Read every value below as a machine-learned estimate of what the stated method would give, not as a calculation or measurement. Some random noise has been added.

For substitutional gallium on the Si site at the boundary between SiGe(110) and a film of PtSn4 (remark: an idealized interface), the ML-predicted r2SCAN energy of segregation (dopant at the optimal interface site minus dopant in the semiconductor) is about -0.1 eV.
This section concerns one manganese atom in an interstitial position at the interface of Zr2Si (relaxed from COD 2310931) on SiGe(110) (remark: an idealized interface), whose best-site segregation energy in ML-predicted r2SCAN is -1.7 eV.
For reference, the ML-predicted r2SCAN best-site segregation energy (interface minus semiconductor interior) for an interface between AlN0.14O1.29 and Si(001) containing indium occupying one Si site (remark: an idealized interface; a learned potential made the glass) is -0.54 eV.
Using ML-predicted r2SCAN, we find that the segregation energy (best interface site versus semiconductor bulk, negative values favour pile-up) for an interstitial fluorine atom in the interfacial region of Al2Ti2O7/Si(001) (remark: an idealized interface; a learned potential made the glass) is -1.8 eV.
